Predictions of a model fitted to DFT for known or invented materials (not calculations):

amorphous Si33.6Zr6.4O19.8N40.2 by ML-r2SCAN+rVV10 (remark: a learned potential made the glass) => mass density (ρ) 3.35 g/cm^3
monolayer MoS2 on RhTe2 by ML-r2SCAN+rVV10 with HSE06 band edges (remark: this method failed a lab check) => n-type SBH 0.81 eV
Ni3PtO (space group Pm-3m) by ML-DFT-LDA => ΔEf -0.36 eV atom⁻¹
amorphous In60As15S18Ta7 by ML-r2SCAN with HSE06's shift (remark: a learned potential made the glass; this method failed a lab check) => predicted Eg (Tauc) 0.62 eV
BaAlGdO4 (space group Cm) by ML-r2SCAN meta-GGA => CBM effective mass 1.81 m_e
Bi4Nb10WTcO36 (space group P-1), niobium hopping between interstitial positions, ion charge: 2, path: the easiest by ML-r2SCAN on a learned potential's paths => migration energy barrier 2.22 eV
Li4MnZn3P4O16 (space group P4_2/nnm) by ML-r2SCAN+U => shear modulus G 35.3 GPa
PdCr on amorphous ZrO2 by ML-r2SCAN meta-GGA (remark: a learned potential made the glass; this method failed a lab check) => effective work function of the metal on the dielectric 4.30 eV